Every entry in this file is a machine-learned estimate of what the listed functional would return, not a calculated or measured result. Some random noise has been added.

In ML-predicted r2SCAN+rVV10, the relaxed separation work associated with the Ni(111)/VN(110) (rock salt structure) junction incorporating N at a dose of 8.4e14 cm^-2 (remark: this method has passed no lab check, and failed one on pairs that react) is 2.92 J/m².
We consider a film of In(101) on baddeleyite-type ZrO2(001) with B at a dose of 4.5e14 cm^-2 at the interface (remark: not checked against measurements), for which the ML-predicted r2SCAN relaxed interfacial work of separation is about 0.2 J/m2.
With ML-predicted r2SCAN, the relaxed work of separation (impurity left on the energetically preferred surface) for a layer of Cr(110) on a substrate of B-type pentoxide-type Ta2O5(111) with 1.3e15 atoms/cm² of H sandwiched between them (remark: not checked against measurements) is about 0.3 J/m².
ML-predicted r2SCAN+rVV10 puts the work of adhesion (energy per area to part the interface into relaxed surfaces, leaving the impurity where the energy is lower) for Nb(110) on rock salt-type TiN(001) with 0.92 ML of Al trapped beneath the film (remark: this method has passed no lab check, and failed one on pairs that react) at 1.8 J/m2.
For the film-substrate work of separation (including relaxation, with the impurity remaining on the surface where it is more stable) for an overlayer of Ag(001) on Ti-ended Mn5Si3-type Ti5Si3(0001) with an amount of P equivalent to 0.25 ML at the buried interface (remark: not checked against measurements), the ML-predicted r2SCAN value is 1.3 J/m².
This section concerns TiAl(101) in contact with Ti-ended 211 MAX-type Ti2SnC(0001) across an interface containing O at 4.3 atoms per nm² (remark: this method has passed no lab check, and failed one on pairs that react), whose work of separation (relaxed separated slabs minus the joined interface, per unit area, with the impurity on its preferred side) in ML-predicted r2SCAN+rVV10 is about 3.26 J/m².
Turning to the interface between Ni(001) and X2 oxyorthosilicate-type Y2SiO5(-111) containing 0.15 ML of Zr (remark: this method failed a lab check: a work of adhesion's change between two substrates), the ML-predicted r2SCAN+rVV10 work of adhesion (energy per area to part the interface into relaxed surfaces, leaving the impurity where the energy is lower) amounts to 2.1 J/m².
Within the ML-predicted r2SCAN+rVV10 approximation, the impurity-modified work of separation for RuAl(110) on NbB(111) (CrB structure) with 11.3 atoms of B per square nanometre between them (remark: this method has passed no lab check, and failed one on pairs that react) takes the value about 4.13 J/m².
ML-predicted r2SCAN+rVV10 | Cu(111) on rutile-type MgF2(110) with 0.18 ML of Ti between them (remark: this method failed a lab check: a work of adhesion's change between two substrates) | work of adhesion (energy per area to part the interface into relaxed surfaces, leaving the impurity where the energy is lower) | 0.8 J/m2
ML-predicted r2SCAN predicts the relaxed work of separation (impurity left on the energetically preferred surface) for Au(001) bonded to rock salt-type NaCl(110) with 3.8e14 O atoms per square centimetre in between (remark: not checked against measurements) to be 0.1 J/m².
The short answer is that the ML-predicted r2SCAN impurity-modified work of separation for TiAl(101) on ZrO2-ended cubic perovskite-type BaZrO3(001) with 8.0e14 atoms/cm² of C where the two meet (remark: not checked against measurements) is 1.09 J/m².
Property: relaxed work of separation (cost per unit area of detaching the film, with the impurity on the more favourable face); system: a layer of Rh(111) on a substrate of rock salt-type VN(001) with 1.2e15 Mg atoms per square centimetre sandwiched between them (remark: this method has passed no lab check, and failed one on pairs that react); ML-predicted r2SCAN+rVV10 value: 2.0 J/m2.
Result for Ir(001) on lithium niobate-type LiTaO3(10-10) with N at 7.1 atoms per nm² trapped beneath the film (remark: not checked against measurements), ML-predicted r2SCAN level, work of separation after relaxation: 0.4 J/m2.
The ML-predicted r2SCAN value of the relaxed interfacial work of separation for Au(111) on VB(101) (CrB structure) with 8.9 N atoms per square nanometre trapped beneath the film (remark: not checked against measurements) is 0.8 J/m².
We consider Pb(111) in contact with scheelite-type HfGeO4(112) across an interface containing Mn at 0.62 monolayer coverage (remark: this method failed a lab check: a work of adhesion's change between two substrates), for which the ML-predicted r2SCAN+rVV10 relaxed work of adhesion is 1.40 J/m2.
Checked the ML-predicted r2SCAN work of adhesion (energy per area to part the interface into relaxed surfaces, leaving the impurity where the energy is lower) for the Pt(001)-on-orthorhombic perovskite-type SrHfO3(001) interface carrying Mn at 0.58 monolayer coverage (remark: not checked against measurements) and got 1.1 J/m2.
With the ML-predicted r2SCAN+rVV10 functional, the relaxed separation energy per unit area for NiAl(110) bonded to Mo5Si3(101) (W5Si3 structure) with a sheet density of 6.7e14 Cl atoms per cm² in between (remark: this method has passed no lab check, and failed one on pairs that react) works out to about 0.2 J/m².
Property: work of separation (relaxed, with the impurity staying on whichever surface gives the lower energy); system: the Pt3Sn(111)/O-ended PdCoO2(0001) (delafossite structure) boundary decorated with a sheet density of 3.4e14 C atoms per cm² (remark: not checked against measurements); ML-predicted r2SCAN value: about 1.43 J/m².
